# Values estimated by a neural network (not simulated directly)

Compound & Space group & Case & Method & Remark & Result \\
\hline
a-SiO$_{2}$/(Al,Ga)O$_{x}$/a-HfO$_{2}$ (Al:Ga = 50:50 in the interlayer) & - & - & ML-DFT-r2SCAN & a learned potential made the glass; this method failed a lab check; the HfO2 is largely crystalline & V$_{th}$ shift 0.166 V \\
hexagonal Co6 Dy1 Ge6 & P6/mmm, hexagonal & (10-11) surface & ML-DFT-r2SCAN & - & work function 4.45 eV \\
CoGa & Pnma, orthorhombic & neutral missing gallium atom, Ga-rich & ML-DFT-r2SCAN & - & ΔE$_{f}$ 1.71 eV \\
single-layer α-In$_{2}$Se$_{3}$ (tetrahedral In down)/Ta$_{2}$Se interface & - & - & ML-r2SCAN+rVV10 with HSE06 band edges & this method failed a lab check & Φ$_{Bn}$ 0.13 eV \\
Sc$_{5}$HfRh$_{4}$ & C2/m, monoclinic & - & ML-DFT-r2SCAN & - & modulus of rigidity 46.5 GPa \\
Be$_{3}$CrN$_{4}$ & P$\bar{4}$3m, cubic & (211) facet & ML-DFT-r2SCAN & - & VBM depth below vacuum 5.50 eV \\
Y$_{3}$BiO$_{6}$ & R$\bar{3}$, rhombohedral & - & ML-DFT-HSE06 & - & predicted bandgap 3.83 eV \\
amorphous Mo42Nb24Al23Si11 oxide & - & - & ML-DFT-r2SCAN & a learned potential made the glass & static dielectric constant ε$_{0}$ 10.4 \\
Ra3V6ZnGeTe18O3 & P-1 & - & ML-DFT-r2SCAN & - & modulus of rigidity 9.5 GPa \\
CuNb$_{3}$Se$_{6}$ & P6$_{3}$mc, hexagonal & - & ML-DFT-r2SCAN & without LO-TO splitting & highest Γ-point phonon frequency 304 1/cm \\
AgAlSe2 & I-42d & Ag migration by the interstitial mechanism, charge: 1, path: the easiest & ML-HSE06 on a learned potential's paths & - & activation energy for migration 0.05 eV \\
YAlMoC & C2/m & - & ML-DFT-r2SCAN & - & modulus of rigidity 76 GPa \\
In–AlAs(001) interface & - & - & ML-r2SCAN with HSE06 band edges & this method failed a lab check & Φ$_{Bn}$ 1.07 eV \\
Y$_{5}$V$_{4}$O & I4, tetragonal & - & ML-DFT-r2SCAN & - & plasma energy 1.38 eV \\
non-crystalline Hf$_{25.8}$Sc$_{5.6}$Lu$_{3.5}$O$_{65.2}$ & - & - & ML-r2SCAN with HSE06's shift & a learned potential made the glass; this method failed a lab check & predicted E$_{Tauc}$ 5.48 eV \\
cubic AlP(110) with a tetragonal Ga$_{2}$Te$_{5}$(101) overlayer & - & - & ML-r2SCAN+rVV10 & this method failed a lab check & work of separation 0.72 J m⁻² \\
Mg2SeS & Pmmn & - & ML-r2SCAN+rVV10 & - & average linear thermal expansivity at T = 300 K 15.1 10⁻⁶/K \\
GaAs0.875P0.125/Al0.25Ga0.75As0.5625Sb0.4375 on In0.125Ga0.875As(001) & - & - & ML-HSE06 with spin–orbit coupling & this method failed a lab check & barrier height for electrons going from GaAs$_{0.875}$P$_{0.125}$ to Al$_{0.25}$Ga$_{0.75}$As$_{0.5625}$Sb$_{0.4375}$ 0.32 eV \\
Rh$_{3}$Bi$_{5}$Si & P31m, trigonal & - & ML-r2SCAN+rVV10 & - & bulk modulus B$_{0}$ 59 GPa \\
K2US2F2 & C2/m & - & ML-DFT-HSE06 & - & predicted bandgap 2.80 eV \\
La$_{3}$Ge$_{3}$RuPt$_{2}$ & P$\bar{6}$2m, hexagonal & - & ML-DFT-r2SCAN & - & bulk modulus B$_{0}$ 103 GPa \\
SrCuF4 & Cmc21 & - & ML-r2SCAN and HSE06 & - & static dielectric constant ε$_{0}$ 9.5 \\
tetragonal ZnSnP$_{2}$(101) with a tetragonal RbN$_{3}$(101) overlayer & - & - & ML-r2SCAN+rVV10 & this method failed a lab check & work of separation 0.48 J m⁻² \\
SAs & Fm$\bar{3}$m, cubic & - & ML-DFT-r2SCAN & - & electron-phonon resistivity at 300 K 13.7 micro-ohm cm \\